Cu2Co3Ge5 (space group Ibam), (101) surface by ML-r2SCAN -> work function 4.68 eV
ReTc on a HfSiO₄ substrate by ML-r2SCAN (remark: a learned potential made the glass) -> unrelaxed work of separation 1.58 J/m²
(21̄1̄3)-oriented La₂SiGeS₈ surface (space group #148) by ML-r2SCAN -> surface energy 0.36 J/m²
In₉Zn₂Ba (space group #191) by ML-r2SCAN -> shear modulus 7.6 GPa
Ga₂Co₂O₅ (space group #10) by ML-r²SCAN+U -> shear modulus 65 GPa
Zn₆Th₁₀Y₃C₇ (space group #9) by ML-r2SCAN -> bulk modulus 80 GPa
NbFe₆P₅ (space group #65) by ML-r2SCAN -> predicted band gap 0.00 eV
amorphous Se-Sb-Ge-Si (26 at.% Sb, 14 at.% Ge and 11 at.% Si, balance Se) by ML-r²SCAN+D3 (remark: a learned potential made the glass) -> formation energy -0.16 eV/atom
ZnCuBS₃ (space group #8), silver-on-zinc substitution (Ag_Zn), at the defect's most favorable μ limit by ML-r²SCAN with HSE06 band edges (remark: further charges may be stable) -> formation energy with Fermi level in mid gap -0.45 eV
Ni₃Ru on a ZrO₂ substrate by ML-r2SCAN (remark: a learned potential made the glass) -> unrelaxed work of separation 1.98 J/m²
beta-W, dilute Te impurity by ML-r2SCAN -> heat of solution from its element 3.04 eV
ZnGaCo (space group #129) by ML-r2SCAN -> plasma frequency 4.08 eV
(101̄4)-oriented ordered Hf₀.₅Zr₀.₅N surface (space group #166) by ML-r2SCAN -> adsorption energy of H by r2SCAN -0.43 eV
InPdRhTi (space group #119) by ML-r2SCAN -> bulk modulus 177 GPa
amorphous (Ti₀.₄₃Si₀.₂₅Ge₀.₂Te₀.₁₂)O₂ by ML-r²SCAN+rVV10 (remark: a learned potential made the glass) -> formation energy -2.62 eV/atom
(021̄)-oriented BaBiO₅As surface (space group #2) by ML-r2SCAN -> surface energy 0.44 J/m²
interface of AlAs with In₀.₂₅Ga₀.₇₅P, (001) orientation, at the in-plane lattice constant of In₀.₂₅Al₀.₇₅P by ML-HSE06 + spin-orbit coupling (remark: this method failed a lab check) -> electron barrier from the first layer into the second 0.32 eV
Co₃Be₉B₂Se₁₄ (space group #215) by ML-HSE06+D3 -> formation energy -0.65 eV per atom
NbTa₄C₄ (space group #87) by ML-PBEsol -> bulk modulus 285 GPa
La3Mo4O16F (space group P-1), Zr on La's site by ML-DD-RSH-CAM (remark: further charges may be stable) -> transition level above valence band (+1/0) 5.20 eV
Pt₂CoTe₆ (space group #12), Pt–Co exchange defect, charge: 0 by ML-r2SCAN -> energy to exchange two nearby atoms 0.81 eV
Al₃Au on a ZrO₂ substrate by ML-r2SCAN (remark: a learned potential made the glass) -> unrelaxed work of separation 2.16 J/m²
Pt₆Ni₃GaZrHf (space group #194) by ML-r2SCAN -> formation energy -0.78 eV per atom
La0.5Y0.5AlO3/NaSbO3 on LSAT(001) by an ML model of a dielectric-dependent hybrid + spin-orbit coupling (remark: this method failed a lab check) -> hole barrier from the first layer into the second 0.69 eV